Machine-learning estimates, not calculations

Crystal; Method; Remark; Work of separation [J m⁻²]
Ta (110) on top of Tl2PtCl6 (110); surrogate r2SCAN+rVV10; this method failed a lab check: work of separation; 2.23
Fm-3m ScB12(100) on Cmc21 WP2(010); surrogate r2SCAN+rVV10; -; 1.91
NbGa3 (001) on top of NaLuS2 (10-14); surrogate r2SCAN+rVV10; this method failed a lab check: work of separation; 1.47
Al3Sc(111) on Ta-ended Ta2N(0001) (ε-Fe2N structure); surrogate r2SCAN+rVV10; this method has passed no lab check, and failed one on pairs that react; 4.47